melt-quenched amorphous Ga–Ge–S (43 at.% Ga, 37 at.% Ge and 20 at.% S) by ML-DFT-HSE06 (remark: a learned potential made the glass) → predicted gap without tail states 1.86 eV